A fitted model's guesses for possibly hypothetical materials (not calculations)

* Ho3ScS6 in Ia-3, (111) surface: ML-r²SCAN+rVV10 (remark: 4f levels left out) ionization potential 6.06 eV
* monoclinic Al1 N5 Y4 (10-2) surface in P21, no. 4: ML-r²SCAN+rVV10 ionization potential 3.54 eV
* orthorhombic aluminum telluride (Al2Te3) in Cmc21, no. 36, (100) surface plane: ML-r2SCAN ionization potential 5.66 eV
* monoclinic Lu1 Mo2 O8 Rb1 (11-1) surface in C2/c, no. 15: ML-r2SCAN ionization potential 7.13 eV
* BiMnSe2F in P4/nmm, (001) surface: ML-r²SCAN+rVV10 ionization potential 5.09 eV
* In3YS6 in P21/m, (201) surface: ML-r²SCAN+rVV10 ionization potential 6.39 eV
* cubic As1 Te3 Y3 (100) surface in I4132, no. 214: ML-r2SCAN ionization potential 4.85 eV
* Sc2MgZrO6 in P21/c, (111) surface: ML-r²SCAN+rVV10 ionization potential 6.70 eV
* rhombohedral N8 Na4 U3 Zn1 (01-15) surface in R-3m, no. 166: ML-r2SCAN ionization potential 3.50 eV
* monoclinic Cs1 Ge1 Se3 Y1 (001) surface in P21/m, no. 11: ML-r²SCAN+rVV10 ionization potential 3.23 eV
* tetragonal Ni1 O4 Sc2 (113) surface in P42/ncm, no. 138: ML-r2SCAN ionization potential 4.95 eV
* orthorhombic sodium hydroxide (NaOH) in Cmc21, no. 36, (010) surface plane: ML-r2SCAN ionization potential 4.67 eV
* triclinic B3 Mg1 N3 Se1 (110) surface in P-1, no. 2: ML-r2SCAN ionization potential 5.63 eV
* orthorhombic Li17 Na1 O9 (101) surface in Imm2, no. 44: ML-r2SCAN ionization potential 3.78 eV
* trigonal Al2 S1 Se4 Zn2 (0001) surface in P-3m1, no. 164: ML-r²SCAN+rVV10 ionization potential 4.95 eV
* tetragonal In1 Na1 Te2 (100) surface in I4/mcm, no. 140: ML-r²SCAN+rVV10 ionization potential 5.86 eV
* monoclinic Ge1 Rb3 Te3 (010) surface in C2/m, no. 12: ML-r2SCAN ionization potential 3.38 eV
* Sr2SnS4 in P21/m, (10-1) surface: ML-r2SCAN ionization potential 4.81 eV
* tetragonal Cr4 Nb1 O24 Sn4 Ta3 (100) surface in P42nm, no. 102: ML-r²SCAN+rVV10 ionization potential 6.50 eV
* dolomite-type CaSn(BO3)2 (01-12) surface: ML-r2SCAN ionization potential 7.60 eV
* rhombohedral Bi2 Ga1 Sb1 Se6 (0001) surface in R-3, no. 148: ML-r²SCAN+rVV10 ionization potential 5.80 eV
* monoclinic Mg1 S3 Sn1 (001) surface in P21/m, no. 11: ML-r²SCAN+rVV10 ionization potential 6.78 eV
* monoclinic Cr2 Mo1 O9 (001) surface in P21/c, no. 14: ML-r2SCAN ionization potential 8.77 eV
* triclinic O12 Y4 Zr3 (11-1) surface in P1, no. 1: ML-r2SCAN ionization potential 6.14 eV
* orthorhombic Ca1 Cd1 O4 Sn1 (010) surface in Pmc21, no. 26: ML-r²SCAN+U ionization potential 6.40 eV
* monoclinic C7H8Cl2O4 (20-3) surface in C2, no. 5: ML-r²SCAN+rVV10 ionization potential 6.25 eV
* PaICl6 in P-1, (01-1) surface: ML-r²SCAN+D4 ionization potential 7.27 eV
* monoclinic Fe1 Li3 O3 (010) surface in P21/c, no. 14: ML-r2SCAN ionization potential 4.24 eV
* rhombohedral Ga1 In1 O3 (11-20) surface in R3c, no. 161: ML-r2SCAN ionization potential 7.04 eV
* trigonal Cd6 Nd2 Se9 (10-10) surface in P-31m, no. 162: ML-r²SCAN+rVV10 (remark: 4f levels left out) ionization potential 5.78 eV
* GaAlO3 in P61, (11-20) surface: ML-r2SCAN ionization potential 7.18 eV
* tetragonal Al1 Ga2 N3 (116) surface in I-4m2, no. 119: ML-r²SCAN+rVV10 ionization potential 5.91 eV